Calculated results with some random noise added

When a N interstitial complexed with Zr replacing Al (N_i–Zr_Al) in w-aluminum nitride is calculated with approximate HSE06, the (+/0) charge transition level above the VBM is 2.43 eV. We ran approximate HSE06 on Mg replacing Al complexed with C replacing Al (Mg_Al–C_Al) in alpha-aluminium oxide and found that its (0/-) charge transition level above the VBM is 5.03 eV. We ran approximate HSE06 on C replacing O complexed with C replacing O (C_O–C_O) in baddeleyite-type hafnium dioxide (remark: C_O–C_O(+8) may not be converged; C_O–C_O(+6) may not be converged; the host may rearrange around C_O–C_O(+8); a level of C_O–C_O may be missing) and found that its (8+/6+) charge transition level above the VBM is 0.66 eV. We ran approximate HSE06 on S replacing N complexed with Mn replacing Ga (S_N–Mn_Ga) in hexagonal gallium(III) nitride and found that its (+/0) charge transition level above the VBM is 1.55 eV. We ran approximate HSE06 on P replacing Si complexed with C replacing N (P_Si–C_N) in β-silicon nitride (P63/m) and found that its (+/0) charge transition level above the VBM is 0.79 eV. We ran approximate HSE06 on a vacancy on the As sublattice complexed with In replacing Ga (V_As–In_Ga) in cubic gallium(III) arsenide and found that its (+/-) charge transition level above the VBM is 0.79 eV. We ran approximate HSE06 on Be on Si's site next to interstitial F in 4H-SiC (P63mc) (remark: Be_Si–F_i can rearrange into a lower defect) and found that its (-/3-) charge transition level above the VBM is 2.76 eV. When N replacing O complexed with N replacing O (N_O–N_O) in rhombohedral lanthanum aluminum oxide is calculated with approximate HSE06, the (0/2-) charge transition level above the VBM is 3 eV. When a vacancy on the S sublattice complexed with F replacing S (V_S–F_S) in molybdenite (molybdenum(IV) sulfide) (P63/mmc) is calculated with approximate HSE06 (remark: F_S–v_S(+1) has its parts in two layers), the (+/0) charge transition level above the VBM is 0.34 eV. When an O interstitial complexed with Zr replacing Y (O_i–Zr_Y) in cubic yttrium(III) oxide is calculated with approximate HSE06, the (-/2-) charge transition level above the VBM is 5.39 eV. When Y replacing Zr complexed with Ti replacing Zr (Y_Zr–Ti_Zr) in m-zirconium oxide is calculated with approximate HSE06, the (0/-) charge transition level above the VBM is 0.62 eV. When a vacancy on the Te sublattice complexed with Cl replacing Te (V_Te–Cl_Te) in sphalerite-type cadmium telluride is calculated with approximate HSE06 (remark: the host may rearrange around Cl_Te–v_Te(+1)), the (3+/+) charge transition level above the VBM is 0.44 eV. When Zn replacing Sn complexed with Nb replacing Sn (Zn_Sn–Nb_Sn) in rutile stannic oxide is calculated with approximate HSE06, the (+/0) charge transition level above the VBM is 0.52 eV. We ran approximate HSE06 on C replacing B complexed with Al replacing B (C_B–Al_B) in hexagonal boron nitride (remark: some electrons of Al_B–C_B(-2) may be the host's own; the host may rearrange around Al_B–C_B(-2)) and found that its (-/2-) charge transition level above the VBM is 5.58 eV.